| Compound | Functional | Remark | Threshold shift [V] |
|---|---|---|---|
| amorphous SiO₂/HfO₂ interface modified by an oxide layer of 50 at.% Pr and 50 at.% Ta on a cation basis | ML-r²SCAN | a learned potential made the glass; this method failed a lab check; the HfO2 is largely crystalline | -0.326 |
| amorphous SiO2/HfO2 with an oxide layer of 75% Ti and 25% Ac | ML-r²SCAN | a learned potential made the glass; this method failed a lab check; the HfO2 is largely crystalline | -0.238 |
| amorphous SiO2/HfO2 with an oxide layer of 75% Pm and 25% Sc | ML-r²SCAN | a learned potential made the glass; this method failed a lab check; the HfO2 is largely crystalline | -0.469 |
| amorphous SiO₂/HfO₂ interface modified by an oxide layer of 75 at.% Lu and 25 at.% V on a cation basis | ML-r²SCAN | a learned potential made the glass; this method failed a lab check; the HfO2 is largely crystalline | -0.171 |
| amorphous SiO₂/HfO₂ interface modified by an oxide layer of 50 at.% Bi and 50 at.% Ge on a cation basis | ML-r²SCAN | a learned potential made the glass; this method failed a lab check; the HfO2 is largely crystalline | -0.489 |
| amorphous SiO₂/HfO₂ interface modified by an oxide layer of 75 at.% Cs and 25 at.% Al on a cation basis | ML-r²SCAN | a learned potential made the glass; this method failed a lab check; the HfO2 is largely crystalline | -1.750 |
| amorphous SiO2/HfO2 with an oxide layer of 75% Pb and 25% La | ML-r²SCAN | a learned potential made the glass; this method failed a lab check; the HfO2 is largely crystalline | -0.849 |
| amorphous SiO₂/HfO₂ interface modified by an oxide layer of 75 at.% Cs and 25 at.% Ag on a cation basis | ML-r²SCAN | a learned potential made the glass; this method failed a lab check; the HfO2 is largely crystalline | -2.022 |
| a-SiO₂/BiO_x/a-HfO₂ (10.9×10¹⁴ Bi atoms/cm² in the interlayer) | ML-r²SCAN | a learned potential made the glass; this method failed a lab check; the HfO2 is largely crystalline | -0.719 |
| amorphous SiO₂/HfO₂ interface modified by an oxide layer of 75 at.% La and 25 at.% Pa on a cation basis | ML-r²SCAN | a learned potential made the glass; this method failed a lab check; the HfO2 is largely crystalline | -0.466 |
| amorphous SiO2/HfO2 with an oxide layer of 75% Ce and 25% Eu | ML-r²SCAN | a learned potential made the glass; this method failed a lab check; the HfO2 is largely crystalline | -0.465 |
| amorphous SiO₂/HfO₂ interface modified by an oxide layer of 75 at.% C and 25 at.% Ge on a cation basis | ML-r²SCAN | a learned potential made the glass; this method failed a lab check; the HfO2 is largely crystalline | -0.465 |